Estimates for ideal, clean interfaces

formula  functional  remark  W_sep [J/m²]
film of Ni(100) [Fm-3m] on W(110) [Pm-3n]  estimated r2SCAN+rVV10  -  5.21
film of Na(111) [Im-3m] on YAlO₃(110) [Pnma]  estimated r2SCAN+rVV10  this method failed a lab check: work of separation  0.77
P63/mmc PtSn(10-10) on I-42m Cu2ZnGeSe4(101)  estimated r2SCAN+rVV10  this method failed a lab check: work of separation  1.16
film of VN(100) [Fm-3m] on SnF₄(001) [I4/mmm]  estimated r2SCAN+rVV10  this method failed a lab check: work of separation  0.89
film of V₂AlC(0001) [P6₃/mmc] on La(111) [Fm-3m]  estimated r2SCAN+rVV10  -  3.16
TaN-terminated Ta₂N(11−21)/Cu(001) interface  estimated r2SCAN+rVV10  this method has passed no lab check, and failed one on pairs that react  3.36
film of LaZn(110) [Pm-3m] on Pt₃Ge₂(100) [Pnma]  estimated r2SCAN+rVV10  -  3.44
film of TiAlN₂(001) [P4/mmm] [rock salt (100)] on CsGeI₃(11-20) [R3m]  estimated r2SCAN+rVV10  this method failed a lab check: work of separation  0.6
film of TiGe₂(010) [Fddd] on B₁₃C₂(01-12) [R-3m]  estimated r2SCAN+rVV10  -  2.93
film of ThSe(100) [Fm-3m] on Cr₃C₂(101) [Pnma]  estimated r2SCAN+rVV10  -  3.09
film of TaRu(111) [P4/mmm] on BeTe(110) [F-43m]  estimated r2SCAN+rVV10  this method failed a lab check: work of separation  2.14
film of Ru₂Si(010) [Pnma] on MgMoN₂(0001) [P6₃/mmc]  estimated r2SCAN+rVV10  this method failed a lab check: work of separation  2.24
film of K₂UO₄(001) [I4/mmm] on AgCl(100) [Fm-3m]  estimated r2SCAN+rVV10  -  0.41
P-6m2 WN(0001) on P6/mmm YB2(10-11)  estimated r2SCAN+rVV10  -  5.25
film of AlSb(110) [F-43m] on CuAlS₂(110) [I-42d]  estimated r2SCAN+rVV10  -  0.59
film of MgB₂(10-11) [P6/mmm] on FeSi(110) [P2₁3]  estimated r2SCAN+rVV10  this method failed a lab check: work of separation  2.63